a-Al2O3-Y2O3-BaO-ZrO2 (molar ratio 45.6:14.4:25.6:14.4) was studied in ML-r2SCAN+rVV10 (remark: a learned potential made the glass), where its elastic modulus equals 97 GPa.
amorphous W57Ni43 was studied in ML-DFT (r2SCAN) (remark: a learned potential made the glass; the modulus is about 15% above a fully relaxed glass's), where its elastic modulus equals 197 GPa.
a-Si0.83Al0.17O0.77N0.77 was studied in ML-r2SCAN+rVV10 (remark: a learned potential made the glass), where its elastic modulus equals 170 GPa.
a-HfO2-Al2O3-Sc2O3 (molar ratio 77.3:18.4:4.3) was studied in ML-r2SCAN+rVV10 (remark: a learned potential made the glass), where its elastic modulus equals 153 GPa.
Within ML-r2SCAN+rVV10, a-SiO2-Ga2O3-CaO (molar ratio 74.6:18.3:7.1) (remark: a learned potential made the glass) is found to have an elastic modulus of 65 GPa.
Within ML-r2SCAN+rVV10, a-C58Al20H18Ca4 (2.643 g/cc) (remark: a learned potential made the glass) is found to have an elastic modulus of 251 GPa.
Within ML-r2SCAN+rVV10, a-Sc2O3-HfO2-Ta2O5 (molar ratio 30.3:59.2:10.6) (remark: a learned potential made the glass) is found to have an elastic modulus of 137 GPa.
a-SrO-Bi2O3 (molar ratio 83.7:16.3) was studied in ML-r2SCAN+rVV10 (remark: a learned potential made the glass), where its elastic modulus equals 44.6 GPa.
Within ML-DFT (r2SCAN), amorphous Co84Fe11P5 (remark: a learned potential made the glass; the modulus is about 15% above a fully relaxed glass's) is found to have an elastic modulus of 157 GPa.
Within ML-r2SCAN+rVV10, a-ZnO-SnO2-MgO (molar ratio 40:37:23) (remark: a learned potential made the glass) is found to have an elastic modulus of 118 GPa.
Within ML-r2SCAN+rVV10, a-Ge39Te24Si20Se17 (remark: a learned potential made the glass) is found to have an elastic modulus of 38.7 GPa.
a-S48Se35Ge17 was studied in ML-r2SCAN+rVV10 (remark: a learned potential made the glass), where its elastic modulus equals 11.5 GPa.
Within ML-r2SCAN+rVV10, La53Al47 metallic glass (remark: a learned potential made the glass) is found to have an elastic modulus of 47.0 GPa.
Within ML-r2SCAN+rVV10, a-In2O3-Ga2O3-ZnO (26.1 mol% ZnO and 20 mol% Ga2O3, balance In2O3) (remark: a learned potential made the glass) is found to have an elastic modulus of 107 GPa.
Within ML-r2SCAN+rVV10, a-Se37Sb33Ge18As12 (remark: a learned potential made the glass) is found to have an elastic modulus of 26.3 GPa.
amorphous Mo69Zn31 oxide was studied in ML-r2SCAN+rVV10 (remark: a learned potential made the glass), where its elastic modulus equals 46.6 GPa.
Within ML-r2SCAN+rVV10, amorphous SnO2-doped TeO2 (21 mol% SnO2) (remark: a learned potential made the glass) is found to have an elastic modulus of 51.7 GPa.
amorphous N75La25 oxynitride with 50% N was studied in ML-r2SCAN+rVV10 (remark: a learned potential made the glass), where its elastic modulus equals 47.5 GPa.
Al54Ti40Si6 metallic glass was studied in ML-DFT (r2SCAN) (remark: a learned potential made the glass; the modulus is about 15% above a fully relaxed glass's), where its elastic modulus equals 129 GPa.
amorphous Hf77Lu23 oxynitride with 50% N was studied in ML-r2SCAN+rVV10 (remark: a learned potential made the glass), where its elastic modulus equals 153 GPa.
Within ML-r2SCAN+rVV10, a-Ta2O5-WO3-PbO (molar ratio 43.9:40.3:15.8) (remark: a learned potential made the glass) is found to have an elastic modulus of 58 GPa.
a-Ta49As48Ga3 was studied in ML-r2SCAN+rVV10 (remark: a learned potential made the glass), where its elastic modulus equals 112 GPa.
Within ML-r2SCAN+rVV10, amorphous Cr28Ga6Se66 (remark: a learned potential made the glass) is found to have an elastic modulus of 31.8 GPa.
amorphous Sn12Ga14Te58S16 was studied in ML-r2SCAN+rVV10 (remark: a learned potential made the glass), where its elastic modulus equals 24.1 GPa.